{"formula": "amorphous O53Si32B15 (density 2.411 g/cm³)", "xc": "ML-r2SCAN+rVV10", "remark": "a learned potential made the glass", "elastic modulus (E) [GPa]": 85}
{"formula": "Li2CdGeO4", "sg": "I-42m", "xc": "ML-HSE", "predicted bandgap energy [eV]": 3.95}
{"formula": "amorphous Mn47Co35B18", "xc": "ML-r²SCAN", "remark": "a learned potential made the glass", "formation energy per atom (E_form) [eV/atom]": 0.00}
{"formula": "Al3In3TiSe8", "sg": "R-3m", "xc": "ML-r2SCAN+rVV10", "predicted bandgap energy [eV]": 0.00}
{"formula": "Cs2CuCdBr6", "sg": "I4/mmm", "xc": "ML-r2SCAN+rVV10", "B_0 [GPa]": 24.9}
{"formula": "Fe3MgZn2", "sg": "Pmmm", "case": "(001) surface", "xc": "ML-r²SCAN", "surface energy [J m⁻²]": 1.39}
{"formula": "Rh2GePt6", "sg": "R3m", "xc": "ML-HSE", "predicted bandgap energy [eV]": 0.00}
{"formula": "cubic BN (110)/cubic ScAuSn (100)", "xc": "ML-r2SCAN+rVV10 with HSE06 band edges", "valence band offset (BN relative to ScAuSn) [eV]": -3.60}
{"formula": "In4Ga12Fe7Cu9", "sg": "I4/mmm", "case": "(001) surface", "xc": "ML-r²SCAN", "workfunction [eV]": 4.22}
{"formula": "orthorhombic HfSi2 (010) on top of cubic ScPtSb (110)", "xc": "ML-r2SCAN+rVV10 with HSE06 band edges", "remark": "this method failed a lab check", "n-type Schottky barrier height [eV]": 0.83}
{"formula": "LaVS4", "sg": "P-1", "xc": "ML-r2SCAN+rVV10", "modulus of rigidity [GPa]": 13.9}
{"formula": "phosphorus", "sg": "R-3m", "case": "dilute-limit Nb incorporation", "xc": "ML-r2SCAN+rVV10", "heat of solution with respect to the pure elemental solute [eV]": 0.29}
{"formula": "Cr3Ge on InGaP2(110)", "xc": "ML-r2SCAN with HSE06 band edges", "remark": "this method failed a lab check", "n-type Schottky barrier height [eV]": 0.77}
{"formula": "Sn2Fe12P7", "sg": "Pm", "xc": "ML-r²SCAN", "ΔH_f [eV/atom]": -0.24}
{"formula": "hexagonal NbSe2 (0001)/cubic BAs (110)", "xc": "ML-r2SCAN+rVV10", "remark": "this method failed a lab check", "ideal work of separation [J m⁻²]": 0.34}
{"formula": "WS2", "sg": "R3m", "case": "Cl on S's site, in the growth that favours it most", "xc": "ML-r2SCAN+rVV10 with HSE06 band edges", "remark": "further charges may be stable", "formation energy (E_F = E_g/2) [eV]": 1.32}
{"formula": "Hf3Sb deposited on a-Al2O3", "xc": "ML-r²SCAN", "remark": "a learned potential made the glass; this method failed a lab check", "effective work function of the metal on the dielectric [eV]": 3.73}
{"formula": "Ba3Cd6Sn7Ge3P18", "sg": "P-4", "xc": "ML-r2SCAN+rVV10, without spin-orbit coupling, over all directions", "electron band mass [m₀]": 0.28}
{"formula": "Sr3CuNb2O9", "sg": "P-3m1", "case": "(21-30) surface", "xc": "ML-r²SCAN", "ionization energy [eV]": 5.39}
{"formula": "VCoNi14", "sg": "Amm2", "xc": "ML-r²SCAN", "predicted bandgap energy [eV]": 0.00}
{"formula": "Ba3CoP2C5N9", "sg": "P63/m", "xc": "ML-r²SCAN", "static ε_r": 8.8}
{"formula": "amorphous Te34Ge31As24Sb11", "xc": "ML-r2SCAN+rVV10", "remark": "a learned potential made the glass", "formation energy per atom (E_form) [eV/atom]": 0.08}
{"formula": "HgSrSe2", "sg": "Pna21", "case": "Vac_Hg, in the growth limit that most favours this defect", "xc": "ML-r2SCAN+rVV10 with HSE06 band edges", "remark": "further charges may be stable", "formation energy (E_F = E_g/2) [eV]": 1.45}
{"formula": "monolayer α-In2Se3 (octahedral In down) on Sb(0001)", "xc": "ML-r2SCAN+rVV10", "work per unit area to rigidly separate the interface [J m⁻²]": 0.29}